Within ML-r2SCAN+rVV10 with HSE06 band edges, a Fm3̄m lithium iodide (100)/R3̄m LaSb₅O₁₂(101̄4) heterostructure is found to have a valence band offset of the film with respect to the substrate of 1.81 eV.